# ML estimates for known or invented materials (not simulated directly)

crystal, theory, remark, result
rhombohedral Al₂O₃(0001)/tetragonal CuGaS₂(103) stack, ML-r²SCAN+rVV10 with HSE06 band edges, -, barrier height for holes going from Al₂O₃ to CuGaS₂ -2.38 eV
In0.5625Al0.4375P/In0.5Al0.5As on GaAs(001), ML-HSE06+SOC, this method failed a lab check, barrier height for electrons going from In₀.₅₆₂₅Al₀.₄₃₇₅P to In₀.₅Al₀.₅As -0.09 eV
"Al₀.₁₈₇₅Ga₀.₈₁₂₅As₀.₆₈₇₅Sb₀.₃₁₂₅/In₀.₆₂₅Al₀.₃₇₅As₀.₈₁₂₅P₀.₁₈₇₅ heterostructure, (001) orientation, at the in-plane lattice constant of Zn₀.₁₂₅Cd₀.₈₇₅Se", ML-HSE06+SOC, this method failed a lab check, barrier height for holes going from Al₀.₁₈₇₅Ga₀.₈₁₂₅As₀.₆₈₇₅Sb₀.₃₁₂₅ to In₀.₆₂₅Al₀.₃₇₅As₀.₈₁₂₅P₀.₁₈₇₅ 0.50 eV
melt-quenched amorphous AlLaSiOx (Al:La:Si = 47:42:11), an ML model of a learned potential, -, mass density ρm 4.50 g/cm3